Compound; Space group; Method; mh* [m₀]
Mo4Nd2O15; P-1; ML-r²SCAN; 16
La2AsBr2I; P-3m1; ML-r²SCAN; 1.6
Na3VO2(HClO6)·5H2O; P-1; ML-r2SCAN+rVV10; 30
BeGa4MnSe8; P-4; ML-r2SCAN+rVV10; 2.2
ordered HfSi0.4Ge0.6Ag2O5; C2; ML-r²SCAN; 6
AgF6NaSi; Pnma; ML-r²SCAN; 20
I11La6Ru; C2/m; ML-r2SCAN+rVV10; 3
SrWF6; P42/m; ML-r2SCAN+U; 22
CsO2V; I-42d; ML-r2SCAN+U+rVV10; 3
BaN2Te4·H2Te; C2/m; ML-r²SCAN; 0.5
C9H7PuO4; P-1; ML-r2SCAN+rVV10; 28
Cl6CrTl; C2; ML-r2SCAN+U+rVV10; 5
C14H21Ga3OCr; C2/c; ML-r2SCAN+rVV10; 24
Cs9InO24Tl2V6; P-1; ML-r²SCAN; 21
C4H3BrO4; P-1; ML-r2SCAN+rVV10; 6
H10CN6; P-42c; ML-r2SCAN+rVV10; 7
SnW3(PO4)6; P1; ML-r2SCAN+U; 16
AlAs2RbS7; C2; ML-r2SCAN+rVV10; 1.9
CaCr2S4; P21/c; ML-r²SCAN; 2.6
MoO12P4; C2/c; ML-r2SCAN+U; 15
Fr4SrMgCd2Te6; C2/m; ML-r2SCAN+rVV10; 1.3
C12H20Au8N2Ni3O2; P-1; ML-r2SCAN+rVV10; 1.4
BaMnF4; I41/amd; ML-r2SCAN+U; 13
C8H7BrS3; C2/c; ML-r2SCAN+rVV10; 5